Learned estimates of DFT results for known or invented materials (not first-principles results):

We ran ML-r2SCAN on ScBO3 (space group P63/m) and found that its formation energy is -3.24 eV per atom.

We ran ML-r2SCAN on RaMg3(CO3)4 (space group R32) (300 K) and found that its isotopically pure lattice thermal conductivity is 2.54 W/(m K).

When Ca3CuRhS6 (space group C2/c) is calculated with ML-PBEsol+U, the static dielectric constant is 20.7.

When Na/Ba site exchange in BaNaSb3O9 (space group P212121) (charge: 0) is calculated with ML-r2SCAN, the energy to exchange two nearby atoms is 1.32 eV.

When Tc4CoIr3 (space group Amm2) is calculated with ML-r2SCAN, the estimated band gap is 0.00 eV.

When ZnSeF6 (space group P-1) is calculated with ML-r2SCAN+rVV10, the estimated band gap is 4.09 eV.

When glassy Al0.54Ge0.37Y0.09O1.69 is calculated with ML-r2SCAN (remark: a learned potential made the glass), the estimated gap with tail states is 3.85 eV.

When a film of crystalline Hf3TiC4 on a-ZrO2 is calculated with ML-r2SCAN (remark: a learned potential made the glass), the unrelaxed work of separation is 2.12 J/m².